A fitted model's guesses for real and hypothetical materials (not calculations):

Q: What does ML-r2SCAN give for Cs2HgCd2Te3S (No. 1)?
A: The largest longitudinal component of the piezoelectric stress tensor in any direction is 0.21 C/m².

Task: estimate the ML-r²SCAN+U and HSE06 result for Rh3As7O14 (Cc).
Answer: largest longitudinal component of the piezoelectric stress tensor in any direction 0.69 C/m²

Q: What does ML-r2SCAN give for CuHfSi2O7 (No. 5)?
A: The largest longitudinal component of the piezoelectric stress tensor in any direction is 0.83 C/m².

Q: What does ML-r²SCAN+U and HSE06 give for SrBa3Mn2O8 (No. 99)?
A: The largest longitudinal component of the piezoelectric stress tensor in any direction is 0.46 C/m².